These calculated values have been blurred a little, so none is exact

[approximate HSE06] monoclinic HfO2, In substituting for Hf as a nearest neighbour of La occupying one Hf site (remark: the host may rearrange around In_Hf–La_Hf(+1); a lower state of In_Hf–La_Hf(+1) may be missing; the host may rearrange around In_Hf(+1)): binding energy (positive if they attract) (In_Hf(+1) + La_Hf(0) → In_Hf–La_Hf(+1)) = 1.39 eV
[approximate HSE06] 3C-SiC, nearest-neighbour pair of a single B atom replacing Si and a vacant Si site (remark: B_Si–v_Si can rearrange into a lower defect; v_Si can rearrange into a lower defect): binding energy of the pair in charge state -1 = 0.5 eV
[approximate HSE06] alpha-quartz SiO2 (P3221), N_O-Li_i complex (remark: the host may rearrange around N_O–Li_i(-2); some electrons of N_O–Li_i(-2) may be the host's own): energy of the 0/-2 transition above the valence band top = 7.97 eV
[approximate HSE06] α-Al2O3, F on the O sublattice immediately neighbouring the Ge-on-Al substitution: binding energy (positive if they attract) (between neutral defects) = 4.05 eV
[approximate HSE06] wurtzite GaN, As_N substitution paired with a Mn_Ga substitution: charge-conserving binding energy for As_N(0) + Mn_Ga(+2) → As_N–Mn_Ga(+2) = 0.89 eV
[approximate HSE06] diamond cubic Si, nearest-neighbour pair of C at a site normally held by Si and the H_i defect: binding energy (positive if they attract) (C_Si(0) + H_i(+1) → C_Si–H_i(+1)) = 0.8 eV